Surrogate-model predictions

When rhombohedral RbLaS2(0001) covered by cubic TiRu(110) is calculated with surrogate r2SCAN+rVV10 (remark: this method failed a lab check: work of separation), the work of separation per unit area is 0.3 J/m².
We ran surrogate r2SCAN+rVV10 on cubic Ge(100) covered by tetragonal Ca4P2O(110) and found that its work of separation per unit area is 1.1 J/m².
When P-3m1 MgO2H2(0001) on Fm-3m RbI(100) is calculated with surrogate r2SCAN+rVV10, the work of separation per unit area is 0.3 J/m².
We ran surrogate r2SCAN+rVV10 on monoclinic TaTe2(20-1) covered by cubic ThTe(111) and found that its work of separation per unit area is 1.8 J/m².
When P6/mmm YB2(10-11) on P63/mmc Ti3Al(0001) is calculated with surrogate r2SCAN+rVV10, the work of separation per unit area is 3.4 J/m².
When VC(110) (rock salt structure) with a Hf(0001) overlayer is calculated with surrogate r2SCAN+rVV10 (remark: this method has passed no lab check, and failed one on pairs that react), the interface separation energy is 5.9 J/m².
We ran surrogate r2SCAN+rVV10 on Pnma BaCu2Se2(001) on R-3 ZnPdF6(0001) and found that its work of separation per unit area is 2.5 J/m².
We ran surrogate r2SCAN+rVV10 on cubic Co2FeAl(111) covered by hexagonal Nb3S4(11-20) and found that its work of separation per unit area is 2.2 J/m².
We ran surrogate r2SCAN+rVV10 on Si-terminated La2SiO5(010) (X1 oxyorthosilicate structure) with a Mo(110) overlayer (remark: this method failed a lab check: a work of adhesion's change between two substrates) and found that its interface separation energy is 1.4 J/m².
When I4/mmm In(101) on P21/c LaVO4(010) is calculated with surrogate r2SCAN+rVV10 (remark: this method failed a lab check: work of separation), the work of separation per unit area is 0.4 J/m².
We ran surrogate r2SCAN+rVV10 on Fm-3m LaH2(111) on Pm-3m BaMoO3(100) and found that its work of separation per unit area is 2 J/m².
When Pt3Sn(111) on RuO2(100) (rutile structure) is calculated with surrogate r2SCAN+rVV10 (remark: this method has passed no lab check, and failed one on pairs that react), the interface separation energy is 1.5 J/m².
When orthorhombic Ag3PS4(010) covered by tetragonal RbN3(100) is calculated with surrogate r2SCAN+rVV10, the work of separation per unit area is 0.4 J/m².
We ran surrogate r2SCAN+rVV10 on tetragonal Ba2ZrO4(001) covered by cubic Co(100) (remark: this method failed a lab check: work of separation) and found that its work of separation per unit area is 0.7 J/m².
We ran surrogate r2SCAN+rVV10 on Fd-3m NdMg2(100) on Pmn21 WTe2(001) and found that its work of separation per unit area is 1.2 J/m².
We ran surrogate r2SCAN+rVV10 on orthorhombic Ag3Sn(001) covered by cubic MgAu(100) and found that its work of separation per unit area is 1.8 J/m².